Estimates, from a fitted model

ML-estimated thermal conductivity [W m⁻¹ K⁻¹]:
MoSe1.7Te0.3 (P63/mmc), 16
Al2Rh, 44
Ca4Y3ErO10, 1.8
TlNaS, 0.9
CeNa8O6, 3.6
YbErS3, 1.7
HgCS3, 1.1
Sn0.55Ge0.45Se, 0.9